Formula, Symmetry, Functional, Remark, Result
orthorhombic PrErSn24Pd8, #59, ML-DFT (r2SCAN), -, compression modulus 77 GPa
R-3m Y2C(0001) on Pnma Ir3Si4(100), -, ML-r2SCAN+rVV10, this method failed a lab check, work of separation 3.3 J m⁻²
monoclinic MgTbNiTaO6, #4, ML-r2SCAN+U, without LO-TO splitting, highest phonon wavenumber at q = 0 (without LO–TO splitting) 784 1/cm
Ta2Se contact to 1L PdS2, -, ML-r2SCAN+rVV10 with HSE06 band edges, this method failed a lab check, Schottky barrier to the conduction band 0.4 eV